| crystal | space group | theory | conduction-band effective mass [m_0] |
|---|---|---|---|
| rhombohedral Ni₂₉Ir₂O₃₂ (nickel iridium oxide) | R-3m | ML-r2SCAN+U | 1.63 |
| Na3BiSe3 | P213 | ML-r2SCAN+rVV10 | 1.48 |
| orthorhombic C₅H₉N₃ | P2₁2₁2₁ | ML-r2SCAN+rVV10 | 4.1 |
| Sr3CaLaScAs2O12 | P21 | ML-r2SCAN meta-GGA | 0.71 |
| orthorhombic SrYAgTe₃ (strontium yttrium silver telluride) | Pnma | ML-r2SCAN+rVV10 | 0.60 |
| monoclinic SrZn₃SnN₄ (strontium zinc tin nitride) | Cm | ML-r2SCAN meta-GGA | 0.147 |
| Na2CaSrF6 | P21/c | ML-r2SCAN meta-GGA | 0.56 |
| monoclinic K₂AgBiCl₆ (potassium silver bismuth chloride) | P2₁/c | ML-r2SCAN+rVV10 | 0.69 |
| cubic MoSb₂O₆ | Fm-3m | ML-r2SCAN+U | 0.90 |
| hexagonal HgCdB₂I₂F₈ | P6₃/mcm | ML-r2SCAN+rVV10 | 0.54 |
| tetragonal Ba₈As₃PBr₄ | I4/m | ML-r2SCAN+rVV10 | 0.47 |
| orthorhombic BaMgP₁₄ (barium magnesium phosphide) | Pnma | ML-r2SCAN meta-GGA | 1.07 |